Machine-learning estimates, not calculations

At the ML-predicted r2SCAN+rVV10 level, cubic CdTe(110) on top of tetragonal Na₂HgO₂(001) shows a work of separation per unit area of 0.17 J m⁻².
At the ML-predicted r2SCAN+rVV10 level, cubic Rh(111) on top of cubic Nb₃Sn(110) shows a work of separation per unit area of 5.44 J m⁻².
At the ML-predicted r2SCAN+rVV10 level, orthorhombic ScGe₂(010) on top of rhombohedral Ba₃Nb₂O₈(011̄2) (remark: this method failed a lab check: work of separation) shows a work of separation per unit area of 1.1 J m⁻².
At the ML-predicted r2SCAN+rVV10 level, cubic PtSn₂(111) on top of cubic PrHg(100) shows a work of separation per unit area of 2.32 J m⁻².
According to ML-predicted r2SCAN+rVV10, hexagonal YGa₂(101̄1) on top of orthorhombic BaZnF₄(110) (remark: this method failed a lab check: work of separation) has a work of separation per unit area of 1.14 J m⁻².
At the ML-predicted r2SCAN+rVV10 level, P4/mmm TaRu(110) on P6/mmm AlB2(0001) shows a work of separation per unit area of 4.54 J m⁻².
At the ML-predicted r2SCAN+rVV10 level, hexagonal GaN(112̄0) on top of trigonal Ba₃MgNb₂O₉(0001) shows a work of separation per unit area of 1.29 J m⁻².
At the ML-predicted r2SCAN+rVV10 level, Ga(010) on LiYF4(112) (scheelite structure) (remark: this method failed a lab check: a work of adhesion's change between two substrates) shows an interface separation energy of 0.3 J m⁻².